{"compound": "hexagonal Ti(0001)/cubic CdTe(110)", "method": "ML-r2SCAN+rVV10 with HSE06 band edges", "remark": "this method failed a lab check", "Schottky barrier to the conduction band [eV]": -0.16}
{"compound": "rhombohedral LiPb(10-11)/tetragonal AlInP2(100) [zincblende (110)]", "method": "ML-r2SCAN+rVV10 with HSE06 band edges", "remark": "this method failed a lab check", "Schottky barrier to the conduction band [eV]": 1.00}